* Sr2AuO3 (Immm, No. 71), (001) facet: ML-r2SCAN surface formation energy 0.71 J/m2
* amorphous Zr60Hf30Si10 oxide: ML-r2SCAN with HSE06's shift (remark: a learned potential made the glass; this method failed a lab check) predicted E_Tauc 5.23 eV